Machine-learning estimates, not calculations

1. hcp Tl(101̄0) on top of cubic NiMnSb(100): estimated r²SCAN+rVV10 interface separation energy 1.79 J/m2
2. ilmenite-type CaSnO₃(0001) on top of trigonal BaMg₂P₂(0001): estimated r²SCAN+rVV10 interface separation energy 1.05 J/m2
3. cubic ScN(100) on top of tetragonal BaTiO₃(100): estimated r²SCAN+rVV10 interface separation energy 1.41 J/m2
4. P-421m BaS3(101) on F-43m InP(111)A: estimated r²SCAN+rVV10 interface separation energy 0.54 J/m2
5. Cmmm Ta5B6(010) on Cmcm Hf3AlN(021): estimated r²SCAN+rVV10 interface separation energy 5.27 J/m2
6. cubic MgPd(110) on top of rhombohedral NaRhO₂(101̄4): estimated r²SCAN+rVV10 (remark: this method failed a lab check: work of separation) interface separation energy 1.85 J/m2
7. CsCl-type LiTl(111) on top of tetragonal CuAl₂(110): estimated r²SCAN+rVV10 interface separation energy 1.75 J/m2
8. I4/mmm VNi3(112) on P6/mmm SrAg5(0001): estimated r²SCAN+rVV10 interface separation energy 2.86 J/m2